Crystal  Space group  Method  Result
SrTi7Zn5  Imm2  ML-r²SCAN  single-crystal elastic constant C12 56 GPa
Ni3Ga2Cl  P4/mmm  ML-r²SCAN  first (lowest) plasmon energy 16.9 eV